Estimates, from a fitted model

# ML-estimated volume per atom [Å³]; ML-estimated thermal conductivity [W/(m K)]; ML-estimated modulus of rigidity [GPa]
Ho4Ti(SO)4: 17.08, 1.76, 49
K2InSi4HS11: 23.7, 0.95, 12
LiZn2Al(CN2)4 (#15): 13.14, 2.86, 24
TlNaGdBiO5: 14.87, 1.31, 41
Er0.98Mn0.02Mg: 26.6, 15.2, 23
Sr2MnGaO4.85F1.15: 12.19, 2.57, 66
Si7Pt3: 15.62, 26.8, 58
SrBi2O4 (#62): 18.08, 1.75, 20